Estimates, from a fitted model

Columns: ML-estimated energy gap [electron volts]; ML-estimated total thermal conductivity [W/(m K)]; ML-estimated highest phonon frequency [cm-1]; ML-estimated Debye temperature θ_D [K]
BaGeS3 = 3.1, 1.07, 450, 227
Sn0.9956Te0.95S0.05 = 0.24, 2.22, 64, 197
LiFeP1.4As0.6O7 (P2_1, #4) = 2.5, 3.87, 1200, 527
K6Y21S34Cl = 2.6, 2.02, 350, 292
RbIn4SbS8 = 2.1, 0.84, 370, 210
Zn1.11Cu1.89O4 = 1.5, 6.8, 650, 415
CsBi = 0.21, 0.69, 120, 98.6
Cs2AgBi0.23Sb0.77Br6 = 2.1, 0.354, 190, 139
KGdO2 = 5.3, 4.79, 450, 375
Ca0.9Ba0.1H2O2 = 6.4, 9.2, 3900, 387
KH2Cl2.55Br0.45O9 = 6.4, 1.06, 1800, 236
Fe1.91Ti0.09O3 (R-3c, #167) = 2.2, 8.4, 660, 579
Si0.79Ge0.21B3 = 2.1, 27.3, 1000, 965
Mg2Al2Se2O3 = 4.3, 4.71, 770, 429
RbI0.05Br0.95 = 6.7, 2.05, 96, 133
GeSb2 = 0.44, 8.8, 220, 214
BaNb1.2Ta0.8V2O11 = 2.3, 2.20, 1000, 354
InSb0.89Bi0.11 = 0.08, 3.45, 180, 195
ErAgS1.7Se0.3 = 2.2, 0.70, 310, 229
Na1.75Ag0.25ZnGe2Se6 = 2.3, 0.74, 320, 187
Rb0.1K1.9MoO4 = 4.7, 1.66, 920, 256
Ta0.8Nb0.2SbO4 = 3.3, 1.55, 940, 349
Pd0.268Pt0.402Se2 = 0.71, 2.33, 250, 213
EuZnGeSe4 = 2.2, 1.17, 280, 207